Estimated by a model fitted to DFT

Crystal	Functional	Remark	Work of separation per unit area [J/m2]
cubic BaSe (100) covered by β′-TaRu (110)	ML-estimated r2SCAN+rVV10	this method failed a lab check: work of separation	1.18
bcc Na (100) covered by tetragonal Hf2Si (101)	ML-estimated r2SCAN+rVV10	-	1.03
cubic In2O3 (110) covered by cubic Y2O3 (110)	ML-estimated r2SCAN+rVV10	-	2.79
cubic AlP (110) covered by cubic ScPd3 (100)	ML-estimated r2SCAN+rVV10	this method failed a lab check: work of separation	2.19
hexagonal NbAu2 (10-10) covered by orthorhombic TaNi3 (010)	ML-estimated r2SCAN+rVV10	-	5.52
Fm-3m Pd(110) on Fd-3m Fe3O4(110)	ML-estimated r2SCAN+rVV10	-	2.38
P63/mmc BN(0001) on Fm-3m K2S(111)	ML-estimated r2SCAN+rVV10	-	0.24
P-3m1 ZrTe2(0001) on Fm-3m Co2FeAl(111)	ML-estimated r2SCAN+rVV10	-	2.18